Surrogate-model predictions

When P63/mcm Zr5Si3(10-10) on Fm-3m LiBr(110) is calculated with estimated r2SCAN+rVV10 (remark: this method failed a lab check: work of separation), the interfacial work of separation is 0.87 J m⁻².
When Ta(110) on TaN(10−11) (ε-TaN structure) is calculated with estimated r2SCAN+rVV10 (remark: this method has passed no lab check, and failed one on pairs that react), the interfacial work of separation is 4.44 J m⁻².
When Fm-3m PtIn2(110) on I-4 Ni3P(110) is calculated with estimated r2SCAN+rVV10, the interfacial work of separation is 2.14 J m⁻².
We ran estimated r2SCAN+rVV10 on Al (111) [Fm-3m] on top of LaN (100) [Fm-3m] (remark: this method failed a lab check: work of separation) and found that its interfacial work of separation is 1.44 J m⁻².
We ran estimated r2SCAN+rVV10 on Pm-3m LaMg(100) on Fm-3m Al(100) and found that its interfacial work of separation is 2.22 J m⁻².
We ran estimated r2SCAN+rVV10 on LuNiSb (110) [F-43m] on top of K2Se3 (100) [Cmc21] and found that its interfacial work of separation is 1.98 J m⁻².
We ran estimated r2SCAN+rVV10 on I4/mcm CuAl2(211) on Pm-3m TiRu(111) and found that its interfacial work of separation is 4.63 J m⁻².
We ran estimated r2SCAN+rVV10 on Ti3InN (110) [Pm-3m] on top of Co2MnGa (100) [Fm-3m] and found that its interfacial work of separation is 4.7 J m⁻².